## CaPrNiAlO6 (R3)
ML-r2SCAN meta-GGA results
static dielectric constant: 23.4

## Sr<sub>3</sub>Ge<sub>2</sub>O<sub>7</sub> (Cmc2<sub>1</sub>, No. 36)
ML-r2SCAN meta-GGA results
static dielectric constant: 19.5